Rough figures, taken from calculations and perturbed at random.

We report the approximate r²SCAN complex binding energy for Al_{Zr}⁰ + Y_{Zr}⁰ -> (Al_{Zr}-Y_{Zr})⁰ (positive = bound) for Al on Zr's site next to Y on Zr's site in HfZrO4 (Pc, an ordered alloy) as about 0.41 eV.
With exchange and correlation described by approximate HSE06, the complex binding energy for n-type limit, EF = Ec (positive = bound) for a nearest-neighbor Va_{La}–Va_{O} pair in A-lanthanum sesquioxide (remark: v_La–v_O(-5) may not be converged) is about -0.63 eV.
According to approximate HSE06, the complex binding energy for p-type limit, EF = Ev (positive = bound) for a nearest-neighbor Al_{Zn}–N_{Se} pair in cubic zinc monoselenide equals about 1.22 eV.
Property: complex binding energy for Nb_{W}¹⁻ + Va_{W}²⁻ -> (Nb_{W}-Va_{W})³⁻ (positive = bound); system: a nearest-neighbor Nb_{W}–Va_{W} pair in tungstenite (tungsten(IV) sulfide) (P6₃/mmc) (remark: Nb_W–v_W(-3) may not be converged); approximate HSE06 value: about -0.39 eV.
Q: What is the approximate PBE0 complex binding energy for La_{Ca}¹⁺ + Fᵢ¹⁻ -> (La_{Ca}-Fᵢ)⁰ (positive = bound) for a nearest-neighbor La_{Ca}–Fᵢ pair in alpha-calcium difluoride? A: about 0.64 eV.
For a nearest-neighbor Ta_{Hf}–Hᵢ pair in polar orthorhombic hafnium(IV) oxide (Pca2₁), the complex binding energy for Ta_{Hf}⁰ + Hᵢ¹⁻ -> (Ta_{Hf}-Hᵢ)¹⁻ (positive = bound) at the approximate r²SCAN level of theory is 0.21 eV.
For the complex binding energy for C_{N}¹⁻ + Li_{Al}¹⁻ -> (C_{N}-Li_{Al})²⁻ (positive = bound) for C on N's site next to Li on Al's site in wurtzite AlN (P63mc) (remark: C_N–Li_Al can rearrange into a lower defect), the approximate r²SCAN value is about 0.87 eV.
What does approximate PBE0 give for the complex binding energy for Al_{Sn}⁰ + Ga_{Sn}¹⁻ -> (Al_{Sn}-Ga_{Sn})¹⁻ (positive = bound) of a nearest-neighbor Al_{Sn}–Ga_{Sn} pair in tetragonal rutile tin(IV) oxide? 0.6 eV.
The approximate r²SCAN data give the complex binding energy for Si_{Al}¹⁻ + Y_{Al}⁰ -> (Si_{Al}-Y_{Al})¹⁻ (positive = bound) for a nearest-neighbor Si_{Al}–Y_{Al} pair in α-aluminum(III) oxide as about 0.8 eV.
The approximate r²SCAN value of the complex binding energy for Ti_{Ga}¹⁺ + Oᵢ⁰ -> (Ti_{Ga}-Oᵢ)¹⁺ (positive = bound) for a nearest-neighbor Ti_{Ga}–Oᵢ pair in beta-gallium sesquioxide is about 0.42 eV.
With approximate PBE0, the complex binding energy for Zr_{In}¹⁺ + Va_{In}³⁻ -> (Zr_{In}-Va_{In})²⁻ (positive = bound) for Zr on In's site next to a vacancy of In in bixbyite In2O3 (Ia-3) is 1.53 eV.
We consider a nearest-neighbor Mg_{Sc}–Va_{Sc} pair in cubic scandium sesquioxide (remark: Mg_Sc–v_Sc(-4) may not be converged), for which the approximate HSE06 complex binding energy for n-type limit, EF = Ec (positive = bound) is about -0.59 eV.
Q: What is the approximate r²SCAN complex binding energy for La_{Hf}¹⁻ + Si_{Hf}¹⁻ -> (La_{Hf}-Si_{Hf})²⁻ (positive = bound) for a nearest-neighbor La_{Hf}–Si_{Hf} pair in zircon-type hafnium(IV) silicate? A: 0.3 eV.
The approximate HSE06 complex binding energy for F_{O}¹⁺ + Sr_{Hf}²⁻ -> (F_{O}-Sr_{Hf})¹⁻ (positive = bound) for a nearest-neighbor F_{O}–Sr_{Hf} pair in monoclinic hafnium(IV) oxide (P2₁/c) is about 1.2 eV.
For the complex binding energy for p-type limit, EF = Ev (positive = bound) for P on C's site next to a vacancy of C in 4H-SiC (P63mc), the approximate HSE06 value is about -0.3 eV.
